Estimated by a model fitted to DFT

Task: estimate the estimated DFT-HSE06 result for diffusion of interstitial bromine in garnet YAG (q=+3).
Answer: migration barrier 1.62 eV

Task: estimate the estimated DFT-HSE06 result for a manganese–boron defect pair (Mn_{i}–B_{C}) in cubic diamond (carbon) (remark: shallow levels aren't counted).
Answer: transition level above valence band (+1/0) 3.14 eV

Q: What does ML-estimated DFT-HSE06 give for a tungsten–magnesium defect pair (W_{La}–Mg_{Al}) in rhombohedral perovskite lanthanum aluminate (remark: shallow levels aren't counted)?
A: The transition level below conduction band (+2/+1) is 2.69 eV.

Task: estimate the estimated DFT-r2SCAN result for Al migration by the vacancy mechanism in TiN (space group Fm-3m) (rock-salt, on N's site, paired with a vacancy of N).
Answer: migration barrier 3.79 eV

Task: estimate the surrogate DFT-HSE06 result for interstitial Li next to interstitial vanadium (V, which isn't a vacancy) in diamond cubic Si (space group Fd-3m).
Answer: binding energy (positive if they attract) (between neutral defects) 0.65 eV

Task: estimate the ML-DFT-HSE06 result for a boron–arsenic defect pair (B_{Si}–As_{Si}) in β-silicon nitride.
Answer: binding energy (positive if they attract) (Fermi level at mid-gap) 0.76 eV

Q: What does surrogate DFT-HSE06 give for a lithium–silicon defect pair (Li_{i}–Si_{C}) in 4H-silicon carbide?
A: The binding energy (positive if they attract) (Si_C(0) + Li_i(+1) → Si_C–Li_i(+1)) is 0.36 eV.

Q: What does estimated DFT-HSE06 give for Y on Zn's site next to Zr on Zn's site in zinc-blende ZnS (space group F-43m)?
A: The binding energy (positive if they attract) (between neutral defects) is 0.46 eV.

Task: estimate the estimated DFT-HSE06 result for a copper–copper defect pair (Cu_{i}–Cu_{Ga}) in hexagonal gallium nitride.
Answer: binding energy (positive if they attract) (between neutral defects) 4.38 eV

Q: What does ML-estimated DFT-HSE06 give for Ba on Zr's site next to Ti on Zr's site in monoclinic ZrO2 (space group P21/c)?
A: The binding energy (positive if they attract) (Fermi level at the conduction band's bottom) is -0.1 eV.

Q: What does ML-predicted DFT-HSE06 give for diffusion of interstitial copper in rock-salt magnesium oxide (q=+2)?
A: The migration barrier is 0.72 eV.

Q: What does surrogate DFT-r2SCAN give for vacancy-assisted diffusion of substitutional sulfur on oxygen sites in wurtzite beryllium oxide (q=0)?
A: The migration barrier is 5.19 eV.